Compound & Method & Remark & n-type Schottky barrier height [eV] \\
\hline
α-Pt$_{2}$Si(101) contact to tetragonal BaSrTi$_{2}$O$_{6}$(110) [perovskite (100)] & ML-r2SCAN+rVV10 with HSE06 band edges & this method failed a lab check & 0.47 \\
Fm-3m Al(100) on Fm-3m Rb2PtCl6(100) & ML-r2SCAN+rVV10 with HSE06 band edges & this method failed a lab check & 0.87 \\
Fm-3m DyH2(111) on Pnma LaInO3(001), fit 2 & ML-r2SCAN+rVV10 with HSE06 band edges & this method failed a lab check; 4f levels left out & 0.79 \\
cubic TaC(100) contact to loellingite FeAs$_{2}$(101) & ML-r2SCAN+rVV10 with HSE06 band edges & this method failed a lab check & 0.77 \\
P6/mmm VB2(10-12) on P21/c Ba2TiO4(10-1) & ML-r2SCAN+rVV10 with HSE06 band edges & this method failed a lab check & 1.77 \\
Fm-3m Rh(110) on I-42d ZnGeAs2(100) & ML-r2SCAN+rVV10 with HSE06 band edges & this method failed a lab check & 0.73 \\
Pm-3m Pd3Sn(111) on P21/c NdS2(100) & ML-r2SCAN+rVV10 with HSE06 band edges & this method failed a lab check; 4f levels left out & -0.23 \\
tetragonal CoPt(101) contact to orthorhombic Sr$_{2}$Nb$_{2}$O$_{7}$(010) & ML-r2SCAN+rVV10 with HSE06 band edges & this method failed a lab check & 0.10 \\
L12 NbIr$_{3}$(110) contact to orthorhombic BiInO$_{3}$(100) & ML-r2SCAN+rVV10 with HSE06 band edges & this method failed a lab check & 1.79 \\
Fm-3m Al(110) on Fm-3m LaN(100) & ML-r2SCAN+rVV10 with HSE06 band edges & this method failed a lab check & -0.56 \\
trigonal Ti$_{6}$O(0001) contact to hexagonal AlN(11-20) & ML-r2SCAN+rVV10 with HSE06 band edges & this method failed a lab check & 2.29 \\
bcc Na(110) contact to orthorhombic antiperovskite Sr$_{3}$SiO(100) & ML-r2SCAN+rVV10 with HSE06 band edges & this method failed a lab check & 0.53 \\
bcc W(110) contact to hexagonal MoSe$_{2}$(0001) & ML-r2SCAN+rVV10 with HSE06 band edges & this method failed a lab check & 0.63 \\
cubic BaNbO$_{3}$(100) contact to cubic ZrO$_{2}$(111) & ML-r2SCAN+rVV10 with HSE06 band edges & this method failed a lab check & 0.47 \\
cubic RuAl(110) contact to cubic ZnSe(110) & ML-r2SCAN+rVV10 with HSE06 band edges & this method failed a lab check & 0.56 \\
cubic CoSi$_{2}$(111) contact to rhombohedral Sb$_{2}$TeSe$_{2}$(0001) & ML-r2SCAN+rVV10 with HSE06 band edges & this method failed a lab check & 0.02 \\
Pnma NiSi(001) on Fm-3m SrTe(100), fit 2 & ML-r2SCAN+rVV10 with HSE06 band edges & this method failed a lab check & 0.83 \\
fcc Pt(111) contact to cubic BeS(111)A, lattice match 4 & ML-r2SCAN+rVV10 with HSE06 band edges & this method failed a lab check & 2.16 \\
hexagonal NbN(10-10) contact to orthorhombic SrGd$_{2}$O$_{4}$(001) & ML-r2SCAN+rVV10 with HSE06 band edges & this method failed a lab check; 4f levels left out & 2.47 \\
Fm-3m Ag(100) on P6/mmm Li3N(11-20) & ML-r2SCAN+rVV10 with HSE06 band edges & this method failed a lab check & 0.90 \\
bcc W(111) contact to layered LiNbO$_{2}$(0001) & ML-r2SCAN+rVV10 with HSE06 band edges & this method failed a lab check & 1.44 \\
orthorhombic Co$_{2}$Si(001) contact to monoclinic HfO$_{2}$(10-1), lattice match 2 & ML-r2SCAN+rVV10 with HSE06 band edges & this method failed a lab check & 2.11 \\
Pnma IrSi(101) on P41212 SiO2(100) & ML-r2SCAN+rVV10 with HSE06 band edges & this method failed a lab check & 3.79 \\
Pm-3m LuMg(111) on Pnma SrIn2O4(100) & ML-r2SCAN+rVV10 with HSE06 band edges & this method failed a lab check & -0.38 \\